Machine-learning estimates, not calculations

[ML-HSE06] zinc-blende InP, Cu on In's site next to N on P's site: stabilization energy of the pair in Cu_In(0) + N_P(0) → Cu_In–N_P(0) = 0 eV